{"compound": "rhombohedral Ti3Pt4", "space_group": "R-3", "method": "ML-DFT (r2SCAN)", "bulk modulus B_0 [GPa]": 206}
{"compound": "1L MoSSe (Se side down) on an Ir (100) electrode", "method": "ML-r2SCAN+rVV10", "work of adhesion W_adh for rigid separation [J/m²]": 1.59}
{"compound": "amorphous Ga20As11Se69", "method": "an ML model of a learned potential", "density [g/cc]": 4.41}
{"compound": "LaPdGe3", "space_group": "I4mm", "system": "neutral Pd vacancy, Pd-rich", "method": "ML-DFT (r2SCAN)", "energy of formation [eV]": 1.96}